formula	space group	system	method	remark	electron affinity [eV]
NiS2O5	Pbcn	(010) surface, from the bulk band edges	ML-hybrid DFT (HSE06)	-	4.02
Y4Al5AgSe8S6	C2	(110) surface, from the bulk band edges	ML-hybrid DFT (HSE06)	-	3.69
Mg2HgTe3	Imm2	(132) surface, from the bulk band edges	ML-DFT (r2SCAN)	-	4.21
(010) monoclinic BaMnF$_{4}$ surface	Cc, #9	from the bulk band edges	ML-r²SCAN+U	-	1.54
(001) monoclinic KAsS$_{2}$ surface	C2/c, #15	from the bulk band edges	ML-r²SCAN+rVV10	-	2.92
KNaPrSbO5	P4/nmm	(101) surface, from the bulk band edges	ML-DFT (r2SCAN)	4f levels left out	1.29
(11$\bar{1}$) monoclinic InBiO$_{4}$ surface	C2/c, #15	from the bulk band edges	ML-hybrid DFT (HSE06)	-	6.44
(01$\bar{1}$2) rhombohedral La$_{3}$LuO$_{6}$ surface	R$\bar{3}$, #148	from the bulk band edges	ML-DFT (r2SCAN)	-	0.14